# Estimates from a network trained on simulations for known or invented materials (not simulated directly)

When the Sr₀.₅Pb₀.₅Zr₀.₅Sn₀.₅O₃/NaSbO₃ heterojunction on a (001) SrTiO₃ substrate is calculated with an ML model of a dielectric-dependent hybrid with spin–orbit coupling (remark: this method failed a lab check), the valence band discontinuity ΔE_v (positive if higher in the first layer) is 1.58 eV.
When the InGaP (In content 50%)/AlGaAs (Al content 6.25%) heterojunction on a (110) Ge substrate is calculated with ML-HSE06 with spin–orbit coupling (remark: this method failed a lab check), the valence band discontinuity ΔE_v (positive if higher in the first layer) is -0.43 eV.
We ran ML-r²SCAN+rVV10 on LiRhSe2 (P-3m1) and found that its incompressibility is 63 GPa.
We ran ML-r²SCAN, quasi-harmonic to first order on ErTi₉Cu₃Mo₃ (Cccm, #66) and found that its average linear CTE at 300 K (r2SCAN) is 8.4 10⁻⁶/K.
We ran ML-HSE06 with spin–orbit coupling on the In₀.₁₈₇₅Al₀.₆₂₅Ga₀.₁₈₇₅As/SiGe (Ge content 28.125%) heterojunction on a (110) Ge substrate (remark: this method failed a lab check) and found that its valence band discontinuity ΔE_v (positive if higher in the first layer) is -0.35 eV.
We ran ML-HSE06 on Sr₃GeBr₄F₄ (P4mm, #99) and found that its estimated bandgap energy is 4.38 eV.
When Cr8Co3Mo7Br7O36 (C2/m) is calculated with ML-r²SCAN+U, the electron effective mass is 10.4 m_0.
When Al-Hf-Zr-O glass (cation ratio Al:Hf:Zr = 61:22:17) is calculated with ML-r²SCAN+rVV10 (remark: a learned potential made the glass), the ΔE_f is -3.43 eV/atom.